Compound, Space group, Method, mh [m0]
BaZnP14, Pnma, ML-r²SCAN, 1.67
Ga(NH3)3F3, P2_1/c, ML-r²SCAN+rVV10, 5.6
Li2(UO2)3(P2O7)2, P-1, ML-r²SCAN, 11.5
RbMgBO3, P2_1/c, ML-r²SCAN, 6.6
CsCu3Mg2V2O10Cl, C2, ML-r²SCAN, 5.6
Rb2TiF2Cl4, I4/mmm, ML-r²SCAN+rVV10, 2.06
K2BaZnTeO6, P21/c, ML-r²SCAN, 5.5
PrCoF6, Fm-3m, ML-r²SCAN+U, 16.9